These calculated values have been blurred a little, so none is exact.

The Ea for diffusion for vacancy-assisted diffusion of substitutional zinc on tantalum sites in Ta (Im3̄m, bcc), according to approximate DFT (r2SCAN), is 2.97 eV.
The predicted metastable E_CBM - E(+1/+2) for a Zn(Ga)-As(N) pair in wurtzite GaN (P6₃mc) (remark: As_N–Zn_Ga can rearrange into a lower defect), using approximate hybrid DFT (HSE06), is 3.03 eV.
For the interface of Ga₀.₈₁₂₅In₀.₁₈₇₅As with Ga₀.₆₈₇₅In₀.₃₁₂₅P on a (001) GaAs substrate, the CBM of In₀.₃₁₂₅Ga₀.₆₈₇₅P relative to In₀.₁₈₇₅Ga₀.₈₁₂₅As expected from approximate HSE06 + SOC is about 0.59 eV.
Property: E(+2/+4) - E_VBM; system: a W(Hf)-C(O) pair in baddeleyite-type HfO₂ (remark: the host may rearrange around C_O–W_Hf(+4); C_O–W_Hf can rearrange into a lower defect); approximate PBE0 value: 2.62 eV.
We report the approximate hybrid DFT (HSE06) E_bind (isolated defects minus complex) for (C(O)–C(O))⁺² formed from C(O)⁺² + C(O)⁺² + 2 e⁻ for a C(O)-C(O) pair in bixbyite In₂O₃ (Ia3̄) (remark: a level of C_O–C_O may be missing) as 5.4 eV.
Approximate hybrid DFT (HSE06) puts the E_bind (isolated defects minus complex) for (Li(Ga)–Mg(Ga))⁻³ formed from Li(Ga)⁻² + Mg(Ga)⁻¹ for a Mg(Ga)-Li(Ga) pair in wurtzite GaN (P6₃mc) at -1.06 eV.
Based on approximate hybrid DFT (HSE06), the E_bind (isolated defects minus complex) for neutral defects for Ca on Hf's site next to Sr on Hf's site in monoclinic HfO2 (P21/c) (remark: the host may rearrange around Ca_Hf–Sr_Hf(0); the host may rearrange around Ca_Hf(0); the host may rearrange around Sr_Hf(0)) is estimated at about 1.16 eV.
This section concerns N on O's site next to Si on Ge's site in rutile GeO2 (P42/mnm) (remark: N_O–Si_Ge(+4) has rearranged away from the named sites), whose metastable E(+3/+4) - E_VBM in approximate hybrid DFT (HSE06) is 0.9 eV.
For reference, the approximate DFT (r2SCAN) migration barrier for 3D diffusion for interstitial vanadium diffusion in TiO₂ (I4₁/amd, anatase, 5+ charge state) is 1.11 eV.
If you need the upper limit of the migration energy for three-dimensional diffusion for interstitial antimony diffusion in YF₃ (Pnma, orthorhombic, 1- charge state) (remark: The r2SCAN search in 64 sites also met a path whose top is at only about 0.5 eV; The lowest form's or the saddle's largest moves, in the smaller cell and then in HSE06, add up to over 0.8 Å, so HSE06's value is less sure), approximate DFT (r2SCAN) gives about 1.2 eV.
The predicted dopant segregation energy referenced to the bulk for Sb for Si in plane 4 (site 4, with 4 Si as neighbours) at a contact of amorphous Ti0.50Si0.50 on Si, sample 14, using approximate HSE06 + SOC, is -0.67 eV.
In this work, the max. ETS over solute jumps for vacancy-assisted diffusion of substitutional yttrium on hafnium sites in HfO₂ (Pca2₁, polar orthorhombic, 5- charge state) (remark: The r2SCAN search in the smaller supercell gave a path whose top lies 0.7 eV above this path's highest saddle in that same cell; The guest and the vacancy have formal charges of one sign, so they may repel, and be kept together only by the definition) at the approximate DFT (r2SCAN) level is about 1.98 eV.
